Machine-learning estimates, not calculations

When InGaO3(0001) (P6_3/mmc) on a Ca4Bi2O(001) (I4/mmm) substrate is calculated with surrogate r2SCAN+rVV10, the interfacial work of separation is 0.97 J/m^2.

We ran surrogate r2SCAN+rVV10 on Mo3B2(110) (P4/mbm) on a SrMg2Sb2(0001) (P-3m1) substrate (remark: this method failed a lab check: work of separation) and found that its interfacial work of separation is 1.89 J/m^2.

When titanium diboride (10-12) (P6/mmm) on a zinc orthostannate (001) (Imma) [spinel (100)] substrate is calculated with surrogate r2SCAN+rVV10 (remark: this method failed a lab check: work of separation), the interfacial work of separation is 3.01 J/m^2.

We ran surrogate r2SCAN+rVV10 on lithium zinc nitride (110) (F-43m) on a lanthanum scandate (001) (Pnma) substrate and found that its interfacial work of separation is 2.19 J/m^2.